Output of a DFT surrogate for possibly hypothetical materials (not first-principles results).

Calculations on the (001) surface of La2Sn2Pt5Rh6 in I4122 with ML-r2SCAN yield a r²SCAN ΔE_ads(H) of -0.81 eV.